Within ML-DFT-HSE06, SrLaAlSiO6 in P-1 is found to have an estimated energy band gap of 6.16 eV.

trigonal Cs₄K₂Li₆Ti₃S₁₂ in #143 was studied in ML-DFT-HSE06, where its estimated energy band gap equals 3.22 eV.

Within ML-GW (G0W0 from HSE06), orthorhombic Ca₂Re₄Si₇H₆Ru in #64 is found to have an estimated energy band gap of 1.21 eV.

Within ML-DFT-HSE06, tetragonal Ni₂Cu₂O₂TeSe in #99 is found to have an estimated energy band gap of 0.00 eV.

Within ML-DFT-HSE06, monoclinic K₄CuAgAs₂ in #12 is found to have an estimated energy band gap of 1.83 eV.

Within ML-DFT-HSE06, CaSnF4 in P4/nmm is found to have an estimated energy band gap of 4.31 eV.

LaPaO4 in Fd-3m was studied in ML-DFT-HSE06, where its estimated energy band gap equals 4.66 eV.

Within ML-DFT-HSE06, tetragonal Rb₃NiF₅ in #127 is found to have an estimated energy band gap of 5.95 eV.

Within ML-DFT-HSE06, triclinic AgNi₆VW₅O₂₄ in #1 is found to have an estimated energy band gap of 3.09 eV.

Rb3NaTa4(PO4)8 in P1 was studied in ML-DFT-HSE06, where its estimated energy band gap equals 5.11 eV.

Within ML-DD-r²SCANH with spin-orbit coupling, orthorhombic La₃Y₃Al₅Te₁₂As₃ in #74 is found to have an estimated energy band gap of 1.00 eV.

HoSb3(NO2)4(NO3)16 in P-1 was studied in ML-HSE06+D3 (remark: 4f levels left out), where its estimated energy band gap equals 3.99 eV.

monoclinic Cd₂Ti₃O₈ in #12 was studied in ML-DD-r²SCANH with spin-orbit coupling, where its estimated energy band gap equals 4.63 eV.

Tl2CdI2Cl2 in Pmm2 was studied in ML-DFT-HSE06, where its estimated energy band gap equals 3.11 eV.

AgCrTiS4 in I212121 was studied in ML-DD-r²SCANH with spin-orbit coupling, where its estimated energy band gap equals 0.77 eV.

Within ML-DFT-HSE06, monoclinic LiMn₂V₂Mo₂O₁₂ in #6 is found to have an estimated energy band gap of 1.89 eV.

orthorhombic HfCd₅Se₄S₃ in #69 was studied in ML-DFT-HSE06, where its estimated energy band gap equals 1.47 eV.

Within ML-DD-r²SCANH with spin-orbit coupling, orthorhombic DyGaHg₆Cl₄O₇ in #39 (remark: 4f levels left out) is found to have an estimated energy band gap of 2.81 eV.

LiZn2AlS4 in Pc was studied in ML-DD-r²SCANH with spin-orbit coupling, where its estimated energy band gap equals 5.06 eV.

Within ML-DFT-HSE06, monoclinic MgBeSe₂ in #10 is found to have an estimated energy band gap of 3.16 eV.

tetragonal CuAu₂O₄ in #88 was studied in ML-DFT-HSE06, where its estimated energy band gap equals 2.53 eV.

tetragonal LaCr₂GaSn in #129 was studied in ML-DFT-HSE06, where its estimated energy band gap equals 0.00 eV.

tetragonal SiMoO₄ in #88 was studied in ML-GW (G0W0 from r²SCAN), where its estimated energy band gap equals 1.75 eV.

Within ML-DFT-HSE06, tetragonal Pb₄Bi₃F₁₇ in #84 is found to have an estimated energy band gap of 5.63 eV.